| formula | space group | theory | estimated Eg [eV] |
|---|---|---|---|
| TlHg3Cd3SnSb3S12 | R3 | ML-hybrid DFT (HSE06) | 2.26 |
| monoclinic NbHfO4 | C2/m | ML-hybrid DFT (HSE06) | 1.42 |
| rhombohedral Al2TiRb2S3O15 | R-3m | ML-hybrid DFT (HSE06) | 4.42 |
| orthorhombic Cr2BiGdO8 | Imm2 | ML-hybrid DFT (HSE06) | 1.61 |